Machine-learning estimates, not calculations

[ML-estimated r2SCAN+rVV10] Fm-3m Co2MnSi(111) on top of R-3m LiPb(11-20): work of separation = 2.32 J m-2
[ML-estimated r2SCAN+rVV10] Pm-3n V3Sb(110) on top of Fm-3m PbF2(110) (remark: this method failed a lab check: work of separation): work of separation = 2.3 J m-2
[ML-estimated r2SCAN+rVV10] Fd-3m NdMg2(111) on Fm-3m ScB12(111): work of separation = 3.9 J m-2
[ML-estimated r2SCAN+rVV10] P6/mmm ScB2(0001) on top of Cmcm TaB(111): work of separation = 5.66 J m-2
[ML-estimated r2SCAN+rVV10] P63/mmc TaS2(0001) on top of Im-3m Nb(110): work of separation = 2.95 J m-2
[ML-estimated r2SCAN+rVV10] Pnnm CaCl2(110) on top of R-3m RbYS2(10-14): work of separation = 0.58 J m-2
[ML-estimated r2SCAN+rVV10] Fm-3m PrH2(111) on top of C2/m TaSb2(20-1): work of separation = 1.59 J m-2
[ML-estimated r2SCAN+rVV10] I-42d CuAlTe2(110) on top of I-43d Th3P4(110): work of separation = 1.16 J m-2
[ML-estimated r2SCAN+rVV10] Pm-3m TmTl(111) on top of I4/mmm In(101): work of separation = 1.79 J m-2
[ML-estimated r2SCAN+rVV10] P63/mmc Ti2AlN(0001) on top of R-3m Bi4Se3(0001): work of separation = 2.89 J m-2
[ML-estimated r2SCAN+rVV10] Pt(001) on top of LiYF4(101) (remark: this method failed a lab check: a work of adhesion's change between two substrates): work of separation = 0.54 J m-2
[ML-estimated r2SCAN+rVV10] I4/mmm Sr4As2O(001) on Fd-3m ZnCr2O4(110): work of separation = 1.76 J m-2
[ML-estimated r2SCAN+rVV10] Fm-3m NbN(100) on top of I4/mmm Ba3In2O6(001) (remark: this method failed a lab check: work of separation): work of separation = 1.36 J m-2
[ML-estimated r2SCAN+rVV10] Pm-3n W(111) on R-3m Sb2Te2Se(0001) (remark: this method failed a lab check: work of separation): work of separation = 3.08 J m-2
[ML-estimated r2SCAN+rVV10] R-3m HgIn(01-12) on top of P-3m1 TiS2(0001) (remark: this method failed a lab check: work of separation): work of separation = 0.75 J m-2
[ML-estimated r2SCAN+rVV10] Fm-3m Cu(110) on top of Pnma CoB(110): work of separation = 3.48 J m-2
[ML-estimated r2SCAN+rVV10] Fm-3m Co2MnSi(111) on top of P4/mmm CuAu(110): work of separation = 3.21 J m-2
[ML-estimated r2SCAN+rVV10] Fm-3m Pt(100) on top of P6/mmm SrPd5(0001): work of separation = 3.93 J m-2
[ML-estimated r2SCAN+rVV10] P-3m1 SiTe2(01-11) on top of I4/mmm Gd2BiO2(101): work of separation = 0.91 J m-2
[ML-estimated r2SCAN+rVV10] I4/mcm Zr2Ni(110) on Pa-3 PdSb2(100): work of separation = 2.95 J m-2
[ML-estimated r2SCAN+rVV10] Pnma Nb2C(011) on top of I-42d MgGeP2(001) (remark: this method failed a lab check: work of separation): work of separation = 2.61 J m-2
[ML-estimated r2SCAN+rVV10] Fm-3m K2O(111) on top of P-3m1 Ag2BaS2(10-11): work of separation = 0.63 J m-2
[ML-estimated r2SCAN+rVV10] I4/mmm Rb2HgO2(001) on top of P4/nmm CaHI(001): work of separation = 0.19 J m-2
[ML-estimated r2SCAN+rVV10] I4/mmm PbF4(001) on Ia-3 Sc2O3(100): work of separation = 1.62 J m-2
[ML-estimated r2SCAN+rVV10] Cu(111) on top of BaO(001) (remark: this method failed a lab check: a work of adhesion's change between two substrates): work of separation = 0.85 J m-2
[ML-estimated r2SCAN+rVV10] I-4 Cu2ZnSnS4(100) on top of Cmcm Ta3N5(110): work of separation = 0.85 J m-2
[ML-estimated r2SCAN+rVV10] P6/mmm VB2(10-11) on top of Pm-3m Ni3Si(110): work of separation = 4.01 J m-2
[ML-estimated r2SCAN+rVV10] Pm-3m PrMg(110) on top of Pna21 CdP2(100) (remark: this method failed a lab check: work of separation): work of separation = 1.54 J m-2
[ML-estimated r2SCAN+rVV10] P-3m1 ZrTe2(0001) on top of I41md TaP(001): work of separation = 2.07 J m-2
[ML-estimated r2SCAN+rVV10] Fm-3m AgBr(100) on top of Cmcm Sr3Sn2O7(100): work of separation = 0.97 J m-2
[ML-estimated r2SCAN+rVV10] Fm-3m ThO2(110) on top of P4/nmm SrTiN2(001): work of separation = 1.43 J m-2
[ML-estimated r2SCAN+rVV10] Al(001) on top of SnO2-terminated BaSnO3(001) (remark: this method failed a lab check: a work of adhesion's change between two substrates): work of separation = 1.95 J m-2